Surrogate-model predictions

Q: What does ML-estimated r²SCAN+rVV10 give for a FeSn(10-10)/ZrS3(001) junction (remark: this method failed a lab check: work of separation)?
A: The work of separation (WoS) is 0.43 J m⁻².

Q: What does ML-estimated r²SCAN+rVV10 give for I41/amd MoB(001) on R-3m AgScO2(0001) (remark: this method failed a lab check: work of separation)?
A: The work of separation (WoS) is 2.09 J m⁻².

Q: What does ML-estimated r²SCAN+rVV10 give for a monoclinic MoO2(10-1)/Li2S(110) junction (remark: this method failed a lab check: work of separation)?
A: The work of separation (WoS) is 0.81 J m⁻².

Task: estimate the ML-estimated r²SCAN+rVV10 result for a Ti(0001)/MgAl2Se4(0001) junction (remark: this method failed a lab check: work of separation).
Answer: work of separation (WoS) 0.95 J m⁻²

Task: estimate the ML-estimated r²SCAN+rVV10 result for a RhSi(100)/LiZn(100) junction.
Answer: work of separation (WoS) 2.19 J m⁻²

Q: What does ML-estimated r²SCAN+rVV10 give for a TiAl(001)/KAlF4(001) junction (remark: this method failed a lab check: work of separation)?
A: The work of separation (WoS) is 0.13 J m⁻².

Q: What does ML-estimated r²SCAN+rVV10 give for a HfB2(10-11)/bcc W(110) junction?
A: The work of separation (WoS) is 4.95 J m⁻².

Q: What does ML-estimated r²SCAN+rVV10 give for a ScNbO4(010)/KI(100) junction?
A: The work of separation (WoS) is 0.6 J m⁻².

Task: estimate the ML-estimated r²SCAN+rVV10 result for a FeAs2(101)/GaSb(100) junction.
Answer: work of separation (WoS) 1.55 J m⁻²

Task: estimate the ML-estimated r²SCAN+rVV10 result for a LaRh2(111)/Nb2GaC(0001) junction.
Answer: work of separation (WoS) 3.38 J m⁻²

Q: What does ML-estimated r²SCAN+rVV10 give for Ni(111) on LaPO4(001) (monazite structure) (remark: this method failed a lab check: a work of adhesion's change between two substrates)?
A: The interfacial cleavage energy is 0.94 J m⁻².

Task: estimate the ML-estimated r²SCAN+rVV10 result for a TiTc(100)/PdHg(101) junction.
Answer: work of separation (WoS) 2.89 J m⁻²

Q: What does ML-estimated r²SCAN+rVV10 give for Pmn21 AgCd2GaS4(010) on P-3m1 Mg3Sb2(10-11)?
A: The work of separation (WoS) is 0.63 J m⁻².

Task: estimate the ML-estimated r²SCAN+rVV10 result for Au(111) on V-ended V2AlC(0001) (211 MAX structure) (remark: this method has passed no lab check, and failed one on pairs that react).
Answer: interfacial cleavage energy 4.22 J m⁻²

Q: What does ML-estimated r²SCAN+rVV10 give for a Ti3AlN(100)/Y6WO12(11-20) junction (remark: this method failed a lab check: work of separation)?
A: The work of separation (WoS) is 1.6 J m⁻².

Q: What does ML-estimated r²SCAN+rVV10 give for a CsCl(100)/Ba2ZrO4(001) junction?
A: The work of separation (WoS) is 0.36 J m⁻².